Output of a DFT surrogate for possibly hypothetical materials (not simulated directly).

Calculations on KNbO3/BaSnO3 on SrTiO3(001) with an ML model of a dielectric-dependent hybrid + spin-orbit coupling (remark: this method failed a lab check) yield an electron barrier from the first layer into the second layer of 0.4 eV.
With an ML model of a dielectric-dependent hybrid + spin-orbit coupling, we obtain for a β-Ga₂O₃/β-AlIn₀.₂₅Ga₀.₇₅O₃ heterostructure, (001) orientation, at the in-plane lattice constant of β-Al₁.₂₅In₀.₂₅Ga₀.₅O₃ (remark: this method failed a lab check) an electron barrier from the first layer into the second layer of 0.5 eV.
Calculations on a LaScO₃/Sr₀.₅Ca₀.₅ZrO₃ heterostructure, (001) orientation, at the in-plane lattice constant of SrTiO₃ with an ML model of a dielectric-dependent hybrid + spin-orbit coupling (remark: this method failed a lab check) yield an electron barrier from the first layer into the second layer of -0.8 eV.
With an ML model of a dielectric-dependent hybrid + spin-orbit coupling, we obtain for a La₀.₅Y₀.₅Al₀.₅In₀.₅O₃/PbHfO₃ heterostructure, (001) orientation, at the in-plane lattice constant of LaAl₀.₇₅Sc₀.₂₅O₃ (remark: this method failed a lab check) an electron barrier from the first layer into the second layer of -2.2 eV.
With an ML model of a dielectric-dependent hybrid + spin-orbit coupling, we obtain for a PbTiO₃/NaNbO₃ heterostructure, (001) orientation, at the in-plane lattice constant of PbTiO₃ (remark: this method failed a lab check) an electron barrier from the first layer into the second layer of -0.2 eV.
With an ML model of a dielectric-dependent hybrid + spin-orbit coupling, we obtain for an YScO₃/CaSnO₃ heterostructure, (001) orientation, at the in-plane lattice constant of YScO₃ (remark: this method failed a lab check) an electron barrier from the first layer into the second layer of -2.7 eV.
Calculations on β-In0.5Ga1.5O3/β-Al0.75Ga1.25O3 on β-Ga2O3(010) with an ML model of a dielectric-dependent hybrid + spin-orbit coupling (remark: this method failed a lab check) yield an electron barrier from the first layer into the second layer of 1.3 eV.
With an ML model of a dielectric-dependent hybrid + spin-orbit coupling, we obtain for β-Al0.25In0.25Ga1.5O3/β-Al1.25Ga0.75O3 on β-In0.25Ga1.75O3(−201) (remark: this method failed a lab check) an electron barrier from the first layer into the second layer of 0.8 eV.
With an ML model of a dielectric-dependent hybrid + spin-orbit coupling, we obtain for LaGaO3/CaSnO3 on SrTiO3(001) (remark: this method failed a lab check) an electron barrier from the first layer into the second layer of -1.3 eV.
With an ML model of a dielectric-dependent hybrid + spin-orbit coupling, we obtain for a β-Al₁.₅Ga₀.₅O₃/β-Al₁.₂₅In₀.₂₅Ga₀.₅O₃ heterostructure, (010) orientation, at the in-plane lattice constant of β-Ga₂O₃ (remark: this method failed a lab check) an electron barrier from the first layer into the second layer of -0.7 eV.
Calculations on a KTaO₃/BiAlO₃ heterostructure, (001) orientation, at the in-plane lattice constant of LSAT with an ML model of a dielectric-dependent hybrid + spin-orbit coupling (remark: this method failed a lab check) yield an electron barrier from the first layer into the second layer of -0.3 eV.
Calculations on a NaNbO₃/Ba₀.₅Sr₀.₅TiO₃ heterostructure, (001) orientation, at the in-plane lattice constant of GdScO₃ with an ML model of a dielectric-dependent hybrid + spin-orbit coupling (remark: this method failed a lab check) yield an electron barrier from the first layer into the second layer of 0.3 eV.
With an ML model of a dielectric-dependent hybrid + spin-orbit coupling, we obtain for a β-AlGaO₃/β-Al₀.₇₅In₀.₅Ga₀.₇₅O₃ heterostructure, (−201) orientation, at the in-plane lattice constant of β-AlGaO₃ (remark: this method failed a lab check) an electron barrier from the first layer into the second layer of -0.8 eV.
Calculations on Sr0.5Ca0.5Hf0.75Sn0.25O3/KTa0.5Nb0.5O3 on SrSnO3(001) with an ML model of a dielectric-dependent hybrid + spin-orbit coupling (remark: this method failed a lab check) yield an electron barrier from the first layer into the second layer of -2.9 eV.
With an ML model of a dielectric-dependent hybrid + spin-orbit coupling, we obtain for a Ba₀.₅Sr₀.₅Sn₀.₅Ti₀.₅O₃/AgTaO₃ heterostructure, (001) orientation, at the in-plane lattice constant of LaGa₀.₅Sc₀.₅O₃ (remark: this method failed a lab check) an electron barrier from the first layer into the second layer of -1.0 eV.
Calculations on a Ba₀.₅Ca₀.₅Hf₀.₂₅Sn₀.₇₅O₃/BaGeO₃ heterostructure, (001) orientation, at the in-plane lattice constant of PbTiO₃ with an ML model of a dielectric-dependent hybrid + spin-orbit coupling (remark: this method failed a lab check) yield an electron barrier from the first layer into the second layer of -2.9 eV.
Calculations on β-Al0.25In0.25Ga1.5O3/β-AlGaO3 on β-In0.25Ga1.75O3(001) with an ML model of a dielectric-dependent hybrid + spin-orbit coupling (remark: this method failed a lab check) yield an electron barrier from the first layer into the second layer of 0.8 eV.
Calculations on LaGaO3/LaScO3 on K0.5Ag0.5TaO3(001) with an ML model of a dielectric-dependent hybrid + spin-orbit coupling (remark: this method failed a lab check) yield an electron barrier from the first layer into the second layer of 0.7 eV.
Calculations on a β-Al₀.₂₅In₀.₅Ga₁.₂₅O₃/β-Al₀.₅In₀.₅GaO₃ heterostructure, (001) orientation, at the in-plane lattice constant of β-Ga₂O₃ with an ML model of a dielectric-dependent hybrid + spin-orbit coupling (remark: this method failed a lab check) yield an electron barrier from the first layer into the second layer of 0.2 eV.
With an ML model of a dielectric-dependent hybrid + spin-orbit coupling, we obtain for a β-In₀.₂₅Ga₁.₇₅O₃/β-Al₁.₅In₀.₅O₃ heterostructure, (001) orientation, at the in-plane lattice constant of β-Al₀.₇₅In₀.₂₅GaO₃ (remark: this method failed a lab check) an electron barrier from the first layer into the second layer of 1.0 eV.
With an ML model of a dielectric-dependent hybrid + spin-orbit coupling, we obtain for Ba0.5Ca0.5Sn0.5Ti0.5O3/LaGaO3 on BiScO3(001) (remark: this method failed a lab check) an electron barrier from the first layer into the second layer of 0.8 eV.
With an ML model of a dielectric-dependent hybrid + spin-orbit coupling, we obtain for a LaScO₃/SrSn₀.₅Ti₀.₅O₃ heterostructure, (001) orientation, at the in-plane lattice constant of BaSnS₃ (remark: this method failed a lab check) an electron barrier from the first layer into the second layer of -1.2 eV.
With an ML model of a dielectric-dependent hybrid + spin-orbit coupling, we obtain for SrZr0.25Sn0.75O3/BiLuO3 on K0.5Ag0.5TaO3(001) (remark: this method failed a lab check) an electron barrier from the first layer into the second layer of -0.2 eV.
With an ML model of a dielectric-dependent hybrid + spin-orbit coupling, we obtain for a NaSbO₃/SrSnO₃ heterostructure, (001) orientation, at the in-plane lattice constant of LSAT (remark: this method failed a lab check) an electron barrier from the first layer into the second layer of 1.4 eV.